Machine-learning estimates, not calculations

| compound | functional | remark | work of separation W_sep [J/m²] |
|---|---|---|---|
| Hf(0001) on top of polar orthorhombic hafnia-type ZrO₂(100) | surrogate r2SCAN+rVV10 | this method failed a lab check: a work of adhesion's change between two substrates | 2.71 |
| hexagonal NbN(10-12)/cubic Ir(100) junction | surrogate r2SCAN+rVV10 | - | 5.53 |
| hexagonal Sm(0001)/tetragonal LuVO₄(100) junction | surrogate r2SCAN+rVV10 | this method failed a lab check: work of separation | 2.11 |
| Ca(111) on top of baddeleyite-type ZrO₂(111) | surrogate r2SCAN+rVV10 | this method failed a lab check: a work of adhesion's change between two substrates | 1.44 |
| Fm-3m Rh(100) on Pmmn Ag3Sn(001) | surrogate r2SCAN+rVV10 | - | 3.23 |
| Im-3m Na(100) on Pm-3m YbPd(111) | surrogate r2SCAN+rVV10 | - | 1.17 |
| α-BaCu₂Se₂(100)/trigonal Li₂CeP₂(0001) junction | surrogate r2SCAN+rVV10 | - | 1.19 |
| orthorhombic CoGe₂(110)/AlB2-type YbSi₂(10-11) junction | surrogate r2SCAN+rVV10 | - | 2.44 |
| Fm-3m Ag(111) on P63/mmc Os(0001) | surrogate r2SCAN+rVV10 | - | 3.25 |
| hexagonal TaB₂(10-11)/rhombohedral Ni₃Se₂(01-12) junction | surrogate r2SCAN+rVV10 | - | 1.47 |
| Sc(0001) on top of BaO(001) | surrogate r2SCAN+rVV10 | this method failed a lab check: a work of adhesion's change between two substrates | 1.33 |
| orthorhombic Ge₂ON₂(110)/monoclinic ScAl₃N₄(010) [wurtzite (11-20)] junction | surrogate r2SCAN+rVV10 | - | 3.27 |